Output of a DFT surrogate (not first-principles results)

We ran ML-HSE06 on SnCoFeCrLi4O8 [Pc] and found that its predicted band gap is 3.0 eV.
We ran ML-r2SCAN+rVV10 on melt-quenched amorphous 69.6In2O3-26.1SnO2-4.3Ga2O3 (mol%) (remark: a learned potential made the glass) and found that its Young's modulus is 112 GPa.
We ran ML-r2SCAN+rVV10 with HSE06 band edges on Al3Sc(111) on BaWO4(101) (scheelite structure) and found that its electron barrier is 1.7 eV.
We ran ML-r2SCAN+rVV10 on melt-quenched amorphous 27.4Al2O3-47.1SiO2-25.5TiO2 (mol%) (remark: a learned potential made the glass) and found that its formation energy is -3.1 eV/atom.
When the Zr26Ba3Na6N39(11-1) surface [P1] is calculated with ML-RPBE, the adsorption energy of Cl by RPBE is -1.3 eV.
We ran ML-r²SCAN on melt-quenched amorphous Hf0.78Al0.22O0.925N0.643 (remark: a learned potential made the glass) and found that its static dielectric constant is 21.
We ran ML-PBEsol + spin-orbit coupling on NiRu3 [P63/mmc] and found that its resistivity at 300 K is 27 μΩ cm.
When melt-quenched amorphous 36.4Al2O3-48.5SiO2-15.2Y2O3 (mol%) is calculated with an ML model of a learned potential, the density is 3.2 g/cm³.
When monolayer GeSe on ZrN(100) is calculated with ML-r2SCAN+rVV10 with HSE06 band edges (remark: this method failed a lab check), the electron barrier is 0.3 eV.
When ML PtTe2 on a PtTe electrode is calculated with ML-r2SCAN+rVV10 with HSE06 band edges (remark: this method failed a lab check), the electron barrier is 0.8 eV.
We ran ML-r²SCAN on Ta4ZnZr [P4/mcc] and found that its bulk modulus is 171 GPa.
When amorphous Ta53Si31Co16 oxynitride with 36% N is calculated with ML-r2SCAN+rVV10 (remark: a learned potential made the glass), the Young's modulus is 121 GPa.
We ran ML-r²SCAN on the Fe4Ga3Al24Si9(110) surface [P4_2/mmc] and found that its work function is 4.3 eV.
We ran ML-r2SCAN+rVV10 with HSE06 band edges on Bi2MgO6 (101) (P4_2/mnm) covered by ThTe (110) (Pm-3m), coincidence cell 2 (remark: this method failed a lab check) and found that its electron barrier is -1.0 eV.
We ran ML-r²SCAN on Zr2Co9B9 [P-1] and found that its bulk modulus is 256 GPa.
We ran ML-r2SCAN+rVV10 on monolayer SnSe2 on Al(110) and found that its unrelaxed work of separation is 6.0 J/m².
We ran ML-r2SCAN+rVV10 on the barium iodide(101) surface [P4_2/mnm] and found that its surface energy is 0.2 J/m².
When melt-quenched amorphous 30.7Y2O3-36.6MgO-17TiO2-15.7SiO2 (mol%) is calculated with ML-HSE06 (remark: a learned potential made the glass), the predicted gap with tail states is 4.7 eV.
We ran ML-r²SCAN on Nb2TiZnO8 [P2] (absolute temperature 300 K) and found that its isotopically pure lattice thermal conductivity is 4 W/(m K).
When a SrTi0.75Sn0.25O3/Pb0.5Ba0.5SnO3 heterostructure grown on CaZrO3(001) is calculated with an ML model of a dielectric-dependent hybrid + spin-orbit coupling (remark: this method failed a lab check), the hole barrier from the first layer into the second is 0.0 eV.
We ran ML-r2SCAN+rVV10 on a two-layer NiBi2S4 slab (remark: this method failed a lab check) and found that its work of separation is 0.38 J/m².
We ran ML-r2SCAN+rVV10, quasi-harmonic to first order on Sc3AgAs2Se2 [P-4m2] and found that its mean linear thermal expansion at 300 K by r2SCAN is 11 10⁻⁶/K.
We ran ML-r2SCAN+rVV10 on melt-quenched amorphous Si0.83Al0.17O0.202N1.142 (remark: a learned potential made the glass) and found that its Young's modulus is 234 GPa.
We ran ML-HSE06 + spin-orbit coupling on a Hg0.5Zn0.0625Mg0.4375S0.4375Te0.5625/In0.8125Al0.1875As0.8125Sb0.1875 heterostructure grown on GaSb(110) (remark: this method failed a lab check) and found that its hole barrier from the first layer into the second is -0.5 eV.